Crystal & Space group & Case & Method & WF [eV] \\
\hline
Sc5GeRh4 & I4/m & (110) surface & ML-DFT (r2SCAN) & 3.67 \\
S4Sb3 & C2/m & (10-1) surface plane & ML-DFT (r2SCAN) & 4.60 \\